Estimates from a network trained on simulations for possibly hypothetical materials (not calculations).

Task: estimate the ML-r2SCAN meta-GGA result for Mg2LuSbO6 (R3).
Answer: high-frequency dielectric constant 3.6

Q: What does ML-r2SCAN+rVV10 give for monolayer α-In2Se3 (octahedral In down) supported on Cu(100)?
A: The rigid work of separation is 1.6 J/m2.

Q: What does ML-HSE06 hybrid DFT give for In4Se3Te (Pmn2_1)?
A: The estimated VBM–CBM gap is 0.9 eV.

Task: estimate the ML-r2SCAN meta-GGA result for Pd5Cu2Al (Pbam).
Answer: plasma frequency ω_p 4.5 eV

Task: estimate the ML-r2SCAN+rVV10 result for P63/mmc BN(0001) on R-3m B6P(10-11) (remark: this method failed a lab check).
Answer: work of separation W_sep 0.3 J/m2

Q: What does ML-r2SCAN meta-GGA give for Pu5Hf2Al3CrGa3(100) (C2/m)?
A: The E_vac − E_F is 3.5 eV.

Task: estimate the ML-HSE06 hybrid DFT result for O vacancy in Mg14Zr2Zn3S13O6 (Cmc21) (remark: further charges may be stable).
Answer: (0/1-) thermodynamic transition level above the valence band edge 1.3 eV

Task: estimate the ML-r2SCAN meta-GGA result for the Hf3Si2/CdZnTe2(110) interface.
Answer: interface energy 0.9 J/m2

Q: What does ML-r2SCAN meta-GGA give for TiNb14Al (P4/mmm)?
A: The incompressibility is 168 GPa.

Task: estimate the ML-r2SCAN meta-GGA result for CuAuAl2Se4 (I-42m).
Answer: optical dielectric constant calculated with r2SCAN 7.8

Task: estimate the ML-r2SCAN+rVV10 result for non-crystalline Nb0.59La0.41O2.09 (remark: a learned potential made the glass).
Answer: ΔE_form -3.3 eV/atom

Q: What does ML-r2SCAN meta-GGA give for Cd4SeS3 (Pmn2_1)?
A: The optical dielectric constant calculated with r2SCAN is 5.6.